Estimates for ideal, clean interfaces

ML-r²SCAN+rVV10 run on Pm-3m SrTl(111) on Fd-3m LaPt2(111) finished: work of separation (WoS) = 2.2 J m-2
ML-r²SCAN+rVV10 run on TiSi(110) (FeB type)/Pd(111) interface (remark: this method has passed no lab check, and failed one on pairs that react) finished: interfacial cleavage energy = 3.94 J m-2